Estimates, from a fitted model

ML-estimated effective electron mass [m0]:
cubic Bi$_{2}$CdSe$_{4}$ [Fd$\bar{3}$m, no. 227] | 0.152
H$_{14}$Ir$_{2}$N$_{2}$O$_{13}$ | 8.9
Cr$_{0.6633}$Y$_{0.0067}$S$_{2}$ | 1.88
BeSb$_{2}$N$_{4}$ | 0.411
cobalt monochloride | 4.51
Ge$_{2}$Se$_{3}$ | 0.54
InGaNi3O6 | 0.302
In$_{4}$Al$_{3}$Sb$_{7}$ | 0.055
In$_{0.9}$Ga$_{0.1}$As | 0.0244
EuBa2Sb2 | 0.332
Pb$_{0.83}$Sn$_{0.17}$S | 0.141
Tl$_{2}$SeCl$_{6}$ | 0.63
KBi5Se6S2 | 0.200
In$_{4}$Ca$_{3}$As$_{6}$ | 0.090
ytterbium(II) fluoride | 0.93
Ge$_{0.95}$S$_{0.1}$Se$_{0.9}$ | 0.261
cubic Ba$_{0.9}$Sn$_{0.1}$S [Fm$\bar{3}$m, no. 225] | 0.57
Cd$_{3}$TiF$_{10}$ | 6.5
Se12S | 0.332
LaTeBr | 0.65
Zn$_{2}$GaScO$_{5}$ | 0.369
Dy2MnGe4O12 [P-1] | 0.475
CoSb$_{2.996}$Pd$_{0.004}$ | 0.50
Sn$_{7}$Mg$_{10}$Ca$_{2}$K$_{4}$ | 0.384
Pb$_{0.6}$Sn$_{0.4}$O | 0.347
thallium lead trichloride | 0.56
Zn$_{1.15}$Y$_{0.6}$In$_{1.1}$Sn$_{0.15}$O$_{4}$ | 0.282
mercury dihydride | 0.454
CdNiTeSe | 0.67
Zn$_{2}$Si | 0.288
O$_{0.99}$S$_{0.01}$ | 3.24
Hg$_{1.15}$Sc$_{1.02}$Ga$_{0.68}$Hf$_{0.15}$O$_{4}$ | 0.351